ML-r2SCAN gives rhombohedral Co$_{2}$Cr$_{3}$GaS$_{8}$ in R-3m, no. 166 a formation energy of -0.88 eV atom⁻¹.

ML-r2SCAN predicts that Ti4CN3 in Pm-3m has a formation energy of -1.73 eV atom⁻¹.

ML-HSE06 predicts that monoclinic Bi$_{3}$Na$_{3}$Pb$_{2}$S$_{5}$Te$_{3}$ in P2/c, no. 13 has a formation energy of -0.66 eV atom⁻¹.

ML-r2SCAN+rVV10 gives hexagonal ordered Cs$_{2.5}$Rb$_{0.5}$Bi in P-6m2, no. 187 a formation energy of -0.49 eV atom⁻¹.